Properties predicted by machine learning for real and hypothetical materials (not simulated directly)

ML-DFT-r2SCAN gives Sn5Al in I4/mcm a plasma frequency of 6.72 eV.
ML-DFT-r2SCAN gives Ni15Ir8B6 in Pna21 a plasma frequency of 2.25 eV.
ML-r2SCAN+rVV10 gives La8GeSb3Te4 in R-3m a plasma frequency of 3.44 eV.
ML-r2SCAN+rVV10 gives GdCuBr in P-3m1 a plasma frequency of 1.91 eV.
ML-DFT-r2SCAN gives La6Y2Sc4Ge6C3 in Pm-3m a plasma frequency of 0.92 eV.
ML-DFT-r2SCAN predicts that La3Fe3Si6Ni2Rh2 in Amm2 has a plasma frequency of 1.79 eV.
ML-DFT-r2SCAN gives Mg2GaAu6Zn in C2/m a plasma frequency of 6.41 eV.
ML-DFT-r2SCAN gives Er3Al9CoNi3Ge12 in Pmmm a plasma frequency of 2.94 eV.
ML-DFT-r2SCAN predicts that NiAuAl in I4mm has a plasma frequency of 6.86 eV.
ML-DFT-r2SCAN gives Sc5AuRh4 in P4/mmm a plasma frequency of 4.32 eV.
ML-DFT-r2SCAN gives CaIrAl2 in Cmcm a plasma frequency of 4.49 eV.
ML-DFT-r2SCAN predicts that CaPtZn2 in Cmcm has a plasma frequency of 4.92 eV.
ML-r2SCAN, from the Fermi surface gives W9N in Amm2 a ⟨ħω_p⟩ of 5.45 eV.
ML-DFT-r2SCAN gives Mg2Pd5Zn in Pbam a plasma frequency of 4.75 eV.
ML-DFT-r2SCAN predicts that ordered In0.125Al0.875 in Fm-3m has a plasma frequency of 9.82 eV.
ML-DFT-r2SCAN gives Ca2Pd3Al2 in P4/mmm a plasma frequency of 4.68 eV.